Rough figures, taken from calculations and perturbed at random

Crystal & Space group & Case & Theory & Result \\
\hline
polar orthorhombic HfO2 & Pca21 & Y replacing a Hf atom next to the O vacancy & approximate HSE06 & binding energy for Y_Hf(0) + v_O(+2) → Y_Hf–v_O(+2) 0.26 eV \\
alpha-Al2O3 & R-3c & nearest-neighbour pair of F at a site normally held by O and a single Ca atom replacing Al & approximate HSE06 & transition level above valence band (+1/0) 1.16 eV \\